Approximate values from a learned model

[ML-r²SCAN+rVV10 with HSE06 band edges] Ia-3 Lu2O3(110)/I-42d ZnSnSb2(110) interface: valence offset (film less substrate) = -2.7 eV
[ML-r2SCAN meta-GGA] Bi3Te4Cl in P2_1/m, no. 11 (remark: without LO-TO splitting): highest zone-center phonon = 173 cm⁻¹
[ML-r2SCAN meta-GGA] ZnCuGe3O8 in Fm-3m, (110) surface: ionization energy = 6.7 eV
[ML-r2SCAN meta-GGA] NiCaO2 in I-4, no. 82, (101) slab: ionization energy = 3.2 eV
[ML-r2SCAN meta-GGA] NdMg11 in I41/amd, neutral Nd vacancy, Nd-rich: formation energy = 2.8 eV
[ML-r2SCAN meta-GGA] olivine-type Ca2SiS4, (210) slab: surface energy = 0.6 J/m²
[an ML model of a dielectric-dependent hybrid+SOC] SrSnO3/KTa0.5Sb0.5O3 on KTa0.25Sb0.75O3(001) (remark: this method failed a lab check): hole barrier from the first layer into the second = -0.1 eV
[ML-r2SCAN meta-GGA] MgRh on GaP(001): interface energy = 0.1 J/m²